These calculated values have been blurred a little, so none is exact.

With exchange and correlation described by approximate hybrid DFT (HSE06), the binding energy of the complex (positive means attraction) for (F_O-P_Si)′′′′ formed from F_O′ + P_Si′′′ for the phosphorus-fluorine pair (P_Si–F_O) in zirconium silicate (ZrSiO4) (I41/amd) (remark: some electrons of F_O–P_Si(-4) may be the host's own; the host may rearrange around F_O(-1); some electrons of P_Si(-3) may be the host's own) is about 1.25 eV.
The upper limit of the migration energy for three-dimensional diffusion for migration of the indium interstitial in α-quartz germanium dioxide (q = +3), according to approximate DFT (r2SCAN), is 1.87 eV.
As for the LaNbO4(010) [C2/c]/Si3Ge(112) [P-4m2] [diamond structure (110)] heterojunction, the ΔEc (LaNbO4 relative to Si3Ge) with approximate r²SCAN+rVV10 with HSE06 band edges comes out at about -0.17 eV.
Using approximate DFT (r2SCAN), we find that the Gibbs free energy of grain boundary segregation for La-doped W at 850 K is about -2.46 eV.
Using approximate hybrid DFT (HSE06), we find that the energy of the highest-lying transition state in which the impurity atom moves for the tin–vacancy pair moving on the indium sublattice in indium phosphide (InP) (q = -2) is about 2.18 eV.
Entry for nitrogen substituted for germanium or silicon at the interface of Si0.75Ge0.25 grown on Si(110) (1.19×10¹⁴ cm⁻²) (remark: another sort of site lies lower; the alloy is an ordered stand-in): approximate DFT (r2SCAN) partitioning energy (bulk Si0.75Ge0.25 minus bulk Si) = -0.23 eV.
With the approximate hybrid DFT (HSE06) functional, the binding energy of the complex (positive means attraction) for (C_N-O_N)′′ formed from C_N′ + O_N′ for the oxygen-carbon pair (O_N–C_N) in disilicon dinitride oxide (Si2N2O) (Cmc21) works out to about -0.4 eV.
The approximate DFT (r2SCAN) energy to transfer the dopant from the In0.25Ga0.75N interior to the interface for Sc replacing Ga or In at the interface of In0.25Ga0.75N grown on GaN(0001) (0.95×10¹⁴ cm⁻²) (remark: a nearly equal site gives another shift) is 0.0 eV.
For the ΔEv (β-Al1.5In0.5O3 relative to β-Al0.75In0.25GaO3) for the junction between β-Al1.5In0.5O3 and β-Al0.75In0.25GaO3 grown on β-Ga2O3(001) (remark: this method failed a lab check: barrier for holes), the approximate dielectric-dependent hybrid with spin–orbit coupling value is -0.07 eV.
